1. Zn0.1875Cd0.125Mg0.6875S/Zn0.5625Cd0.4375S0.5625Te0.4375 on Zn0.3125Mg0.6875Se(001): ML-HSE06 + spin-orbit coupling (remark: this method failed a lab check) electron barrier from the first layer into the second -0.43 eV
2. In0.5625Ga0.4375As/Al0.75Ga0.25As0.5Sb0.5 on In0.75Al0.25As(001): ML-HSE06 + spin-orbit coupling (remark: this method failed a lab check) electron barrier from the first layer into the second 1.03 eV
3. junction between In0.5Ga0.5P0.9375Sb0.0625 and ZnS0.75Te0.25, pseudomorphic on InAs0.3125P0.6875(001): ML-HSE06 + spin-orbit coupling (remark: this method failed a lab check) electron barrier from the first layer into the second 0.20 eV
4. junction between In0.875Al0.125P and InAs0.25P0.75, pseudomorphic on InP(001): ML-HSE06 + spin-orbit coupling (remark: this method failed a lab check) electron barrier from the first layer into the second -0.29 eV